Task: estimate the ML-r²SCAN with HSE06 band edges result for Sm in contact with c-BN(110) (remark: this method failed a lab check; 4f levels left out).
Answer: n-type Schottky barrier 2.7 eV

Task: estimate the ML-r2SCAN meta-GGA result for CuGa₂F₇ in C2/c.
Answer: m_e* 0.6 m_0

Q: What does ML-HSE06 on a learned potential's paths give for bismuth vacancy (V_Bi) diffusion in Bi₂TeS₂ in Immm (ion charge: 3, path: the easiest)?
A: The activation barrier for hopping is 0.8 eV.

Task: estimate the ML-r²SCAN+rVV10 result for a neutral tellurium-site vacancy in Cd₇MnTe₈ in F4̄3m (Te-rich).
Answer: formation energy E_f 2.9 eV